| Compound | Space group | Theory | ω_p [eV] |
|---|---|---|---|
| CaPd4Y3 | P4/mmm, No. 123 | ML-r2SCAN | 5.53 |
| Au2NTeZr7 | P2/m, No. 10 | ML-r2SCAN | 2.37 |
| CLi3 | Cmcm, No. 63 | ML-r2SCAN | 4.03 |
| AgCu2SnSe4 | I-42m | ML-r²SCAN+rVV10 | 2.64 |
| Au5Ga2Sb2 | C2/m, No. 12 | ML-r2SCAN | 5.09 |
| CrPtV14 | Cm, No. 8 | ML-r2SCAN | 4.17 |
| C8HfMg16N2Nb3Sb4 | Cmmm, No. 65 | ML-r2SCAN | 2.63 |
| CeTe3 | Cmcm | ML-r²SCAN+rVV10 | 4.78 |